| Formula | Space group | Functional | Predicted E_gap [eV] |
|---|---|---|---|
| Al1 Ge3 La3 | #44 | ML-DFT-r2SCAN | 0.00 |
| Ga4 Ni3 Sr3 | #12 | ML-DFT-r2SCAN | 0.00 |